Compound & Space group & Theory & Density [g/cm³] \\
\hline
Pt6Ti2B & C2/m & ML-r²SCAN & 16 \\
AlScY2 & P2_1/m & ML-r²SCAN & 3.9 \\